Predictions of a model fitted to DFT for materials that may not exist (not simulated directly):

Crystal & Theory & Remark & Electron barrier from the first layer into the second layer [eV] \\
\hline
In₀.₁₈₇₅Al₀.₅₆₂₅Ga₀.₂₅As/InAlAs (62.5% In) on a (001) InP substrate & ML-HSE06+SOC & this method failed a lab check & -0.32 \\
CdZnO (12.5% Cd)/CdZnO (6.25% Cd) on a (0001) AlN substrate & ML-HSE06+SOC & this method failed a lab check & 0.16 \\
Al₀.₂₅Ga₀.₇₅As₀.₈₁₂₅P₀.₁₈₇₅/In₀.₃₇₅Al₀.₃₁₂₅Ga₀.₃₁₂₅As on a (001) Sn substrate & ML-HSE06+SOC & this method failed a lab check & -0.12 \\
CdS0.8125Te0.1875/AlAs0.625Sb0.375 on GaAs(110) & ML-HSE06+SOC & this method failed a lab check & 0.61 \\
GaPSb (50% Sb)/ZnSe on a (001) GaAs₀.₈₁₂₅Sb₀.₁₈₇₅ substrate & ML-HSE06+SOC & this method failed a lab check & -0.29 \\
GaAsSb (93.75% Sb)/Hg₀.₁₂₅Cd₀.₃₁₂₅Mg₀.₅₆₂₅Se on a (001) GaSb substrate & ML-HSE06+SOC & this method failed a lab check & -0.19 \\
AlAsSb (18.75% Sb)/InGaP (37.5% In) on a (001) Si₀.₂₅Ge₀.₇₅ substrate & ML-HSE06+SOC & this method failed a lab check & 0.20 \\
AlAsSb (25% Sb)/HgCdTe (50% Hg) on a (001) CdTe substrate & ML-HSE06+SOC & this method failed a lab check & -0.34 \\
InAsSb (12.5% Sb)/In₀.₆₂₅Ga₀.₃₇₅As₀.₆₂₅Sb₀.₃₇₅ on a (001) InAs substrate & ML-HSE06+SOC & this method failed a lab check & 0.22 \\
In₀.₁₂₅Al₀.₁₂₅Ga₀.₇₅Sb/AlGaSb (18.75% Al) on a (001) GaSb substrate & ML-HSE06+SOC & this method failed a lab check & 0.09 \\
In₀.₃₁₂₅Al₀.₆₈₇₅As₀.₆₈₇₅Sb₀.₃₁₂₅/In₀.₃₁₂₅Ga₀.₆₈₇₅As₀.₉₃₇₅P₀.₀₆₂₅ on a (001) GaAs substrate & ML-HSE06+SOC & this method failed a lab check & -0.44 \\
Al₀.₁₂₅Ga₀.₈₇₅As₀.₅Sb₀.₅/AlGaAs (75% Al) on a (001) InP substrate & ML-HSE06+SOC & this method failed a lab check & 0.09 \\
InGaAs (6.25% In)/HgZnS (37.5% Hg) on a (110) GaAs substrate & ML-HSE06+SOC & this method failed a lab check & -0.52 \\
MgO/Mg₀.₃₇₅Cd₀.₀₆₂₅Zn₀.₅₆₂₅O on a (0001) Mg₀.₀₆₂₅Zn₀.₉₃₇₅O substrate & ML-HSE06+SOC & this method failed a lab check & -1.04 \\
In0.25Al0.1875Ga0.5625As/In0.625Ga0.375P on GaAs(001) & ML-HSE06+SOC & this method failed a lab check & 0.06 \\
AlGaSb (75% Al)/In₀.₃₇₅Al₀.₆₂₅As₀.₅P₀.₅ on a (110) AlAs₀.₃₇₅Sb₀.₆₂₅ substrate & ML-HSE06+SOC & this method failed a lab check & -0.32 \\
AlGaSb (31.25% Al)/In₀.₂₅Ga₀.₇₅As₀.₇₅Sb₀.₂₅ on a (001) In₀.₃₇₅Ga₀.₆₂₅As substrate & ML-HSE06+SOC & this method failed a lab check & -0.64 \\
AlAs/In0.5Al0.25Ga0.25P on GaAs(001) & ML-HSE06+SOC & this method failed a lab check & 0.16 \\
AlAs/GaP on Ge(110) & ML-HSE06+SOC & this method failed a lab check & 0.03 \\
GaAsSb (93.75% Sb)/AlAsSb (81.25% Sb) on a (001) InAs substrate & ML-HSE06+SOC & this method failed a lab check & 0.40 \\
Zn₀.₈₇₅Mg₀.₁₂₅S₀.₄₃₇₅Se₀.₃₁₂₅Te₀.₂₅/InGaP (43.75% In) on a (001) GaAs substrate & ML-HSE06+SOC & this method failed a lab check & -0.04 \\
GaAsSb (62.5% Sb)/CdSe on a (001) InP substrate & ML-HSE06+SOC & this method failed a lab check & -0.58 \\
ZnSTe (93.75% Te)/Zn₀.₄₃₇₅Cd₀.₅Mg₀.₀₆₂₅Se on a (001) Zn₀.₆₂₅Cd₀.₃₇₅Se substrate & ML-HSE06+SOC & this method failed a lab check & -1.13 \\
In₀.₀₆₂₅Al₀.₁₈₇₅Ga₀.₇₅N/In₀.₁₈₇₅Al₀.₄₃₇₅Ga₀.₃₇₅N on a (101̄0) In₀.₀₆₂₅Ga₀.₉₃₇₅N substrate & ML-HSE06+SOC & this method failed a lab check & -0.06 \\